## hexagonal Hf$_5$Al$_3$N(10$\bar{1}$0) with a β-Lu$_2$Si$_2$O$_7$(110) overlayer, lattice match 3
ML-r2SCAN+rVV10 results
remark: this method failed a lab check
work of separation: 1.58 J/m²